| formula | functional | unrelaxed work of separation W_sep [J m-2] |
|---|---|---|
| Cu(110)–ML SnS interface | ML-r2SCAN+rVV10 | 1.42 |
| TaN(110)–ML MoSi₂N₄ interface | ML-r2SCAN+rVV10 | 1.15 |